Sc<sub>2</sub>V<sub>3</sub>Re(10-13) (space group P6<sub>3</sub>/mmc, No. 194)
functional: ML-DFT (r2SCAN)
surface energy: 2.15 J/m2

NbGe<sub>2</sub>(0001) (P6<sub>2</sub>22)/KNdS<sub>2</sub>(10-14) (R-3m) interface
functional: ML-r2SCAN+rVV10 with HSE06 band edges
remark: this method failed a lab check; 4f levels left out
electron barrier: 0.83 eV

Zn<sub>3</sub>SrS<sub>4</sub> (space group I-42m, No. 121), sulfur hopping between interstitial positions, path: the easiest
functional: ML-r2SCAN on a learned potential's paths
migration barrier: 0.55 eV

Ag(001) on CaWO4(112) (scheelite structure)
functional: ML-r2SCAN+rVV10 with HSE06 band edges
electron barrier: 1.19 eV

CsSmSiS<sub>4</sub> (space group P2<sub>1</sub>2<sub>1</sub>2<sub>1</sub>, No. 19), strontium dopant on a samarium site, at the allowed chemical potentials that minimize its formation energy
functional: ML-r2SCAN+rVV10 with HSE06 band edges
remark: further charges may be stable
formation energy with Fermi level in mid gap: -0.03 eV

CoPdAl2 (space group P4/mmm), (101) surface
functional: ML-RPBE
adsorption energy of N by RPBE: -0.05 eV

SrCaZr2O6 (space group I4mm), N on O's site
functional: an ML model of the study of a defect (r2SCAN, against HSE06's band edges)
remark: further charges may be stable
defect's formation energy in mid-gap, under the growth that favours it: 1.46 eV

Ba0.5Pb0.5TiO3/NaTa0.5Sb0.5O3 on LaScO3(001)
functional: an ML model of a dielectric-dependent hybrid with spin–orbit coupling
remark: this method failed a lab check
electron barrier from the first layer into the second: 0.77 eV

Mg<sub>6</sub>ZrO<sub>8</sub> (space group Fm-3m, No. 225), migration of the magnesium vacancy, ion charge: 2, path: the easiest
functional: ML-r2SCAN on a learned potential's paths
migration barrier: 1.04 eV

Ba<sub>2</sub>GaSbO<sub>6</sub> (space group P222, No. 16)
functional: ML-hybrid DFT (HSE06)
electronic permittivity: 3.97

CdIn<sub>2</sub>S<sub>4</sub> (space group Fd-3m, No. 227), aluminum dopant on an indium site
functional: ML-DD-RSH-CAM
remark: further charges may be stable
transition level above valence band (0/-1): 2.90 eV

amorphous Ge<sub>0.1</sub>As<sub>0.6</sub>Te<sub>0.3</sub>
functional: ML-hybrid DFT (HSE06)
remark: a learned potential made the glass
estimated gap without tail states: 1.46 eV